Properties predicted by machine learning for real and hypothetical materials (not simulated directly)

the a-Al$_{0.7}$Ta$_{0.3}$O$_{1.15}$/4H-SiC insulator-semiconductor interface was studied in ML-r²SCAN with hybrid band edges (remark: a learned potential made the glass; this method failed a lab check), where its electron barrier equals 0.68 eV. Within ML-r²SCAN with hybrid band edges, amorphous Ta2Ti2O9 on monolayer MoS2 (remark: a learned potential made the glass; this method failed a lab check) is found to have an electron barrier of 0.78 eV.